Surrogate-model predictions

Compound & Theory & Work of separation per unit area [J/m²] \\
\hline
Pm-3m SrMg(110) on Fm-3m Pd(100) & ML-predicted r2SCAN+rVV10 & 3.22 \\